# Approximate values from a learned model for real and hypothetical materials

When IrSeF (space group P3m1, #156) is calculated with ML-r2SCAN+rVV10 and r2SCAN, the max. thickness-shear k² is 2.2 %.

When K2Fe(AsHg4)2 (space group P-3) is calculated with ML-r2SCAN+U, the cell volume per atom is 27.3 Å^3/atom.